Neural-network predictions for materials that may not exist.

| formula | symmetry | functional | remark | estimated band gap [eV] |
|---|---|---|---|---|
| K3La6Gd3VI6O15 | P-1 | ML-GW (G0W0@r2SCAN) | - | 2.51 |
| ZnCrO$_4$ | C2/m | ML-DFT-HSE06 | - | 3.63 |
| Al$_3$BO$_6$ | P-1 | ML-DD-r2SCANH with spin-orbit coupling | - | 9.39 |
| HoTi$_2$S$_4$ | Fd-3m | ML-DFT-HSE06 | 4f levels left out | 1.08 |
| Ba5Cr3F19 | P1 | ML-DFT-HSE06 | - | 5.66 |
| Ti$_2$SnO$_5$ | P2$_1$/m | ML-G0W0 with spin-orbit coupling | - | 3.15 |
| FeOU | Cmmm | ML-DFT-HSE06 | - | 0.00 |
| Ge$_{12}$H$_{14}$O$_4$Zn | Cc | ML-DFT-HSE06 | - | 2.80 |
| BaPt2Si2 | C2/c | ML-DFT-HSE06 | - | 0.00 |
| Mg2InPSe2 | Cm | ML-DFT-HSE06 | - | 2.40 |
| In$_2$TiO$_4$ | Fd-3m | ML-DFT-HSE06 | - | 2.10 |
| Ba$_4$Sr$_2$Sn$_3$Ge$_3$Te$_{12}$ | Cc | ML-DFT-HSE06 | - | 1.30 |
| NaBiSe2 | Fd-3m | ML-DD-RSH-CAM with spin-orbit coupling | - | 1.65 |
| Y$_2$AlN$_3$ | P-3m1 | ML-QSGW | - | 2.61 |
| Sc$_{15}$In$_5$WN$_{22}$ | C2/m | ML-G0W0 with spin-orbit coupling | - | 1.77 |
| AgSc7In24O48 | C2 | ML-PBE0 | - | 2.60 |
| K2Rb4NpNbO9 | Pm | ML-DFT-HSE06 | - | 3.25 |
| TmLuZrCO$_8$ | P-42$_1$c | ML-DFT-HSE06 | 4f levels left out | 5.87 |
| Cs$_3$Ca$_2$ScCd$_2$F$_{14}$ | P-1 | ML-DFT-HSE06 | - | 7.13 |
| Na$_4$CdFe$_2$TiO$_8$ | C2/m | ML-DFT-HSE06 | - | 3.34 |
| Y$_2$TiSe$_5$ | Pnma | ML-DFT-HSE06 | - | 1.24 |
| AlO | Pnnm | ML-GW (G0W0@r2SCAN) | - | 4.12 |
| Ag$_2$MgSnTe$_2$Se$_2$ | P1 | ML-DFT-HSE06 | - | 1.15 |
| La$_5$BiSe$_4$ | Immm | ML-DFT-HSE06 | - | 0.00 |
| Rb$_2$GdScSe$_4$ | P2/m | ML-DFT-HSE06 | - | 2.47 |
| C$_{30}$H$_{28}$CuAs$_8$O$_6$S$_2$ | P-1 | ML-DFT-HSE06 | - | 2.47 |
| Fe$_2$YIrO$_6$ | P-3m1 | ML-DFT-HSE06 | - | 1.44 |
| C$_{28}$H$_{22}$Cl$_4$N$_2$Pt | P-1 | ML-DFT-HSE06 | - | 2.77 |
| Y$_{12}$In$_{20}$O$_{47}$Se | P1 | ML-DD-RSH-CAM with r2SCAN's spin-orbit coupling | - | 3.41 |
| Ni$_6$Ga$_2$O | P2$_1$/c | ML-DFT-HSE06 | - | 0.00 |
| CaAgAsS$_3$ | P2$_1$3 | ML-DFT-HSE06 | - | 3.34 |
| ThCl$_2$ | P6$_3$/mmc | ML-HSE06+D3 | - | 0.66 |